Machine-learning estimates, not calculations

{"compound": "4H-SiC", "system": "one Ga atom in place of a host C atom immediately neighbouring a single N atom replacing C", "method": "surrogate HSE06", "remark": "shallow levels aren't counted", "transition level above valence band (+2/+1) [eV]": 0.22}
{"compound": "monoclinic HfO2", "system": "nearest-neighbour pair of Ti substituting for Hf and one P atom in place of a host Hf atom", "method": "ML-estimated HSE06", "remark": "shallow levels aren't counted", "-2/-4 thermodynamic level (from VBM) [eV]": 5.25}